These calculated values have been blurred a little, so none is exact

When the La$_\text{Hf}$–Y$_\text{Hf}$ center in baddeleyite-type HfO$_{2}$ is calculated with approximate HSE (remark: the host may rearrange around La_Hf–Y_Hf(+1); a lower state of La_Hf–Y_Hf(+1) may be missing; the host may rearrange around La_Hf(+1)), the pair binding energy for (La$_\text{Hf}$-Y$_\text{Hf}$)$^{+}$ formed from La$_\text{Hf}^{+}$ + Y$_\text{Hf}^{0}$ (energy cost of separating the pair) is 1.04 eV.
We ran approximate HSE on the Ga$_\text{Al}$–Ge$_\text{Al}$ center in alpha-Al$_{2}$O$_{3}$ and found that its pair binding energy for neutral pair from neutral constituents (energy cost of separating the pair) is -0.25 eV.